According to ML-r2SCAN+rVV10 with HSE06 band edges, Ta(110) on Y2Si2O7(110) (thortveitite structure) has a Schottky barrier Φ_n of 1.84 eV.
According to ML-r2SCAN+rVV10 with HSE06 band edges, Na(110)/B-type pentoxide-type Ta2O5(100) has a Schottky barrier Φ_n of 0.26 eV.